Compound & Space group & Method & Interband ε2 (1.5 eV) \\
\hline
Y$_{2}$InGa$_{6}$ & P$\bar{3}$m1, #164 & ML-DFT-r2SCAN & 40.4 \\
Y$_{2}$Rh$_{12}$Si$_{7}$ & P$\bar{3}$, #147 & ML-DFT-r2SCAN & 32.8 \\